Estimates, from a fitted model

Table. ML-estimated shear wave velocity [km/s].
NaCdP: 2.45
CaLi₄O₆Se: 3.64
CsGdTiSe4: 1.65
GaAs₀.₆₇P₀.₃₃: 3.13
WB1.92P0.05 [P6/mmm]: 3.83
Zn₃Si₃B₂O₁₂ [Ia3̄d]: 3.98
Ti0.06Cr0.94B: 5.8
TlH₃: 1.36
Sc2Se3: 2.71
Sc₂ZnO₄: 4.26
CrBiWO₆: 2.96
CsHBrCl: 1.22
Tl3Sb0.75As0.25Se4: 1.04
Fe₁.₆In₀.₄O₃: 3.68
ZrCoAs: 3.37
Mg₁.₉Cd₀.₁Si₀.₇₉Sn₀.₂Sb₀.₀₁: 4.01
Ti₀.₉₂V₀.₀₈Fe: 3.83
LaCr₀.₇₅V₀.₂₅Sb₃: 2.06
TmNi0.9Co0.1As: 2.56
SrAl₂SiS₆ [P1]: 2.89
ScMo₂ [Fd3̄m]: 2.70
SrGa₂C₂: 4.02
Zn₂SnGeAs₄: 2.63
SrHgS2 [R-3m]: 1.75